Estimated by a model fitted to DFT

ML-predicted HSE06 predicts that the Cu_i defect paired with one C atom in an interstitial position at nearest-neighbour distance in monoclinic HfO2 has a binding energy at E_F = the conduction band's bottom of 0.52 eV.